Machine-learning estimates for possibly hypothetical materials

BeCd<sub>5</sub>In<sub>2</sub>Te<sub>6</sub>Se<sub>3</sub> in #1, Se<sub>Te</sub> defect, defect formation energy minimized over growth conditions | ML-r2SCAN+rVV10 with HSE06 band edges (remark: further charges may be stable) | formation energy with the Fermi level at midgap 0.01 eV
Sr<sub>3</sub>Fe<sub>3</sub>TaGe<sub>2</sub>O<sub>14</sub> in #150 | ML-r2SCAN+U (remark: without LO-TO splitting) | ω<sub>max</sub>(Γ) 856 1/cm
Hf<sub>2</sub>Zr<sub>2</sub>SnHg (103) in #123 | ML-r2SCAN | work function Φ 4.04 eV
Nb<sub>4</sub>C<sub>2</sub>Si in #63 | ML-r2SCAN | ΔH<sub>f</sub> -0.64 eV atom⁻¹
Ti4Ru5Zn in P4/mmm | ML-r2SCAN | shear modulus 105 GPa
C9H24Cl2N2O in P-1 | ML-r2SCAN+rVV10 | average electron effective mass 1.37 m_0
Ag(111)–1L PdSe<sub>2</sub> interface | ML-r2SCAN+rVV10 with HSE06 band edges (remark: this method failed a lab check) | n-type Schottky barrier 0.72 eV
S-Se-Ba glass (28 at.% Se and 22 at.% Ba, balance S) | ML-r2SCAN with HSE06's shift (remark: a learned potential made the glass; this method failed a lab check) | estimated Tauc-plot optical bandgap 2.09 eV
In0.4375Al0.5625As/ZnTe on In0.4375Ga0.5625As(001) | ML-HSE06 + SOC (remark: this method failed a lab check) | ΔE<sub>v</sub> (In<sub>0.4375</sub>Al<sub>0.5625</sub>As relative to ZnTe) -0.44 eV
LaMg<sub>2</sub>SbAs<sub>4</sub> in #152 | ML-r2SCAN | electronic dielectric permittivity ε<sub>el</sub> (r2SCAN meta-GGA) 12.8
largely disordered AlMg on a-Al<sub>2</sub>O<sub>3</sub> | ML-r2SCAN (remark: a learned potential made the glass; this method failed a lab check) | WF_eff 3.38 eV
CuGa<sub>2</sub>Te<sub>4</sub> in #121, neutral V<sub>Te</sub> defect, Te-rich growth conditions | ML-r2SCAN | ΔE<sub>f</sub> 1.54 eV